At the ML-r2SCAN+U level, BiMnNbO<sub>6</sub> in P-31c shows a m<sub>e</sub>* in the ab plane of 1.68 m_e.